Estimated by a model fitted to DFT

K on Ge's site next to Ti on Ge's site in rutile GeO2 was studied in estimated HSE06, where its energy gain upon K_Ge(-1) + Ti_Ge(0) → K_Ge–Ti_Ge(-1) equals 0.44 eV.
Within ML-predicted HSE06, Ga on C's site next to interstitial H in diamond is found to have a fixed-charge binding energy (q = 0) of 2.49 eV.
Within ML-HSE06, Sn on In's site next to interstitial O in zinc-blende InP is found to have a binding energy with pair and constituents neutral of 0.09 eV.
Within estimated HSE06, a complex of an In atom occupying a W site and S substituting for Se in 2H-WSe2 (P63/mmc) is found to have an association energy for In_W(-2) + S_Se(0) → In_W–S_Se(-2) of 0.12 eV.
Within ML-predicted HSE06, one Ba atom in place of a host Sn atom in the first coordination shell of C at an interstitial site in rutile SnO2 is found to have a binding energy (positive if they attract) (Fermi level at mid-gap) of 4.08 eV.
One Be atom in an interstitial position directly beside the V_O defect in anatase TiO2 was studied in surrogate HSE06, where its binding energy for E_F pinned at the host's own trapped hole's level equals -0.34 eV.
Within surrogate HSE06, Be on Hf's site next to Si on Hf's site in monoclinic HfO2 is found to have a complex binding energy for total charge -4 of -0.08 eV.
Within ML-HSE06, the K_Si substitutional defect paired with substitutional Cd on the Si site at nearest-neighbour distance in beta-Si3N4 is found to have a fixed-charge binding energy (q = -1) of 1.32 eV.
The V_Al-O_i pair in B3 AlAs was studied in ML-HSE06, where its binding energy with the Fermi level at mid-gap equals 0.92 eV.
Within ML-estimated HSE06, substitutional N on the O site paired with the Na_i defect at nearest-neighbour distance in θ-Al2O3 is found to have a binding energy (attraction positive) for N_O(+1) + Na_i(+1) → N_O–Na_i(+2) of -0.53 eV.
Within ML-predicted HSE06, the F_N-Cu_i pair in wurtzite GaN is found to have a fixed-charge binding energy (q = +1) of 1.27 eV.
Within ML-HSE06, Mg replacing a Hf atom next to a P_Si substitution in hafnon, HfSiO4 is found to have a binding energy for Mg_Hf(-2) + P_Si(-3) → Mg_Hf–P_Si(-5) of -1.4 eV.
Platinum substituting for silicon next to a fluorine atom at an interstitial site in 4H-SiC was studied in ML-estimated HSE06, where its binding energy (positive if they attract) (Pt_Si(0) + F_i(-1) → Pt_Si–F_i(-1)) equals 0.77 eV.
Zr on the Ga sublattice in the first coordination shell of the F interstitial in β-Ga2O3 (C2/m) was studied in ML-predicted HSE06, where its complex binding energy for total charge 0 equals 1.01 eV.
Cr in place of one Si atom beside a C atom occupying a Si site in zinc-blende SiGe (F-43m) (an ordered alloy) was studied in ML-estimated HSE06, where its binding energy associated with C_Si(0) + Cr_Si(+1) → C_Si–Cr_Si(+1) equals 0.09 eV.
A Be interstitial beside Al replacing an In atom in crystalline InGaZnO4, with Ga and Zn ordered in rows was studied in ML-HSE06, where its binding energy, neutral complex from neutral partners equals 0.32 eV.
Within estimated HSE06, a vacancy on the Mo sublattice directly beside the Zr-on-Mo substitution in 2H-MoS2 is found to have a binding energy (Fermi level at the valence band's top) of 1.1 eV.
Within ML-HSE06, a nearest-neighbor pair of the Zr vacancy and a Mg atom occupying a Hf site in Hf0.5Zr0.5O2 in hafnia's polar orthorhombic form, with Hf and Zr in alternate (001) planes is found to have a binding energy (positive if they attract) (Fermi level at the conduction band's bottom) of -0.91 eV.
A nearest-neighbor pair of a Ni_i interstitial and a copper interstitial in hexagonal La2O3 was studied in ML-estimated HSE06, where its binding energy in the neutral charge state equals 0.44 eV.
Within ML-HSE06, Pt on Si's site next to interstitial Cr in silicon is found to have a binding energy (positive if they attract) (Pt_Si(0) + Cr_i(+1) → Pt_Si–Cr_i(+1)) of 0.85 eV.
Within ML-HSE06, an extra C atom between lattice sites next to Li on the Mg sublattice in B1 MgO is found to have a binding energy of the neutral pair of 4.25 eV.
Ta on Ga's site next to Zn on Ga's site in zinc-blende GaAs was studied in ML-estimated HSE06, where its binding energy (positive if they attract) (Ta_Ga(+2) + Zn_Ga(-1) → Ta_Ga–Zn_Ga(+1)) equals 0.57 eV.
Within surrogate HSE06, aluminum at a silicon site paired with a scandium atom occupying a silicon site in α-quartz SiO2 (P3221) is found to have a binding energy (positive if they attract) (Al_Si(-1) + Sc_Si(-1) → Al_Si–Sc_Si(-2)) of -1.26 eV.
Within ML-HSE06, an indium atom occupying a zirconium site next to substitutional titanium on the zirconium sublattice in monoclinic ZrO2 is found to have a complex binding energy with E_F at mid-gap of 0.14 eV.
The nearest-neighbour configuration of a single Li atom replacing In and S on the O sublattice in bixbyite In2O3 (Ia-3) was studied in ML-HSE06, where its defect-pair binding energy for Li_In(-2) + S_O(0) → Li_In–S_O(-2) equals 0.78 eV.
The V_Ge-K_i pair in germanium was studied in surrogate HSE06, where its binding energy (positive if they attract) (Fermi level at mid-gap) equals 1.19 eV.
Within ML-HSE06, Ca on Sr's site next to Fe on Ti's site in tetragonal SrTiO3 is found to have a complex binding energy for total charge -2 of -0.1 eV.
Within ML-HSE06, a complex of the Ca-on-Zn substitution and Mn occupying one Zn site at nearest-neighbour separation in zinc-blende ZnTe is found to have a binding energy (positive if they attract) (Fermi level at the valence band's top) of 0.13 eV.
A complex of Be occupying one Al site and the V_La defect at nearest-neighbour separation in rhombohedral LaAlO3 (R-3c) was studied in surrogate HSE06, where its neutral-state association energy equals 1.13 eV.
Within ML-predicted HSE06, one Cr atom in an interstitial position adjacent to C at a site normally held by O in zincite (ZnO) is found to have a reaction energy gain for C_O(-1) + Cr_i(+1) → C_O–Cr_i(0) of 1.76 eV.
Within ML-HSE06, Cl on the O site beside As replacing a Sc atom in cubic Sc2O3 (Ia-3) is found to have a fixed-charge binding energy (q = +3) of 0.34 eV.
Within ML-HSE06, a vacant P site beside Na in place of one Ga atom in zinc-blende GaP (F-43m) is found to have a binding energy with pair and constituents neutral of 3.12 eV.